Surrogate-model predictions

- h-BN (space group P63/mmc), 1NN complex of a single Fe interstitial with substitutional Li on the B site: ML-estimated HSE06 (remark: shallow levels aren't counted) ε(0/-1) − E_V 2.46 eV
- zinc-blende BAs, one Si atom in place of a host B atom and a single Cl interstitial on neighbouring sites: ML-predicted HSE06 (remark: shallow levels aren't counted) thermodynamic +1/0 level above the valence band 0.58 eV
- zinc-blende GaP (space group F-43m), F on P's site next to Si on Ga's site: surrogate HSE06 (remark: shallow levels aren't counted) transition level for +1/-1 relative to the VBM 1.51 eV
- β-Si3N4, complex of the nitrogen vacancy and a vacancy on the nitrogen site: ML-HSE06 (remark: shallow levels aren't counted) 0/-1 thermodynamic level (from VBM) 3.31 eV
- MgO (space group Fm-3m), single Cr interstitial adjacent to a vacant Mg site: estimated HSE06 (remark: shallow levels aren't counted) +2/+1 level relative to the VBM 0.38 eV
- bulk 2H-MoS2, first-neighbour pair formed by the Sr_Mo substitutional defect and one Cl atom in place of a host S atom: ML-estimated HSE06 (remark: shallow levels aren't counted) ε(0/-1) referenced to the valence band edge 0.32 eV
- C (space group Fd-3m), Ni_i defect immediately neighbouring Be at a site normally held by C: surrogate HSE06 (remark: shallow levels aren't counted) +1/0 level relative to the VBM 0.89 eV
- wurtzite GaN, carbon on the nitrogen site paired with a Na_Ga substitution: ML-HSE06 (remark: shallow levels aren't counted) position of the +4/+3 level above the VBM 0.33 eV
- HfZrO4 (space group Pc), nearest-neighbour pair of one La atom in place of a host Hf atom and K on the Hf sublattice, an ordered alloy: surrogate HSE06 (remark: shallow levels aren't counted) transition level above valence band (+2/+1) 0.6 eV
- rutile GeO2, 1NN complex of W occupying one Ge site with an extra Cl atom between lattice sites: surrogate HSE06 (remark: shallow levels aren't counted) ε(+3/+1) above the valence band maximum 2.08 eV
- ceria (CeO2), B on Ce's site next to C on Ce's site: surrogate HSE06 (remark: shallow levels aren't counted) thermodynamic charge transition level (+3/+2) from the valence band 0.76 eV
- α-quartz SiO2, sodium interstitial beside niobium in place of one silicon atom: estimated HSE06 (remark: shallow levels aren't counted) transition level above valence band (+1/0) 4.73 eV
- alpha-Al2O3, Li on Al's site next to a vacancy of Al: ML-predicted HSE06 (remark: shallow levels aren't counted) +3/+2 charge-state transition energy above the VBM 0.08 eV
- monoclinic ZrO2 (space group P21/c), oxygen interstitial beside a calcium atom occupying a zirconium site: ML-predicted HSE06 (remark: shallow levels aren't counted) -2/-4 level, VBM-referenced 2.89 eV
- monoclinic HfO2, one N atom in an interstitial position and P at a site normally held by O on neighbouring sites: surrogate HSE06 (remark: shallow levels aren't counted) thermodynamic +8/+6 level above the valence band 0.28 eV
- hexagonal La2O3, zirconium at a lanthanum site paired with a lithium interstitial: ML-HSE06 (remark: shallow levels aren't counted) 0/-1 level relative to the VBM 5.11 eV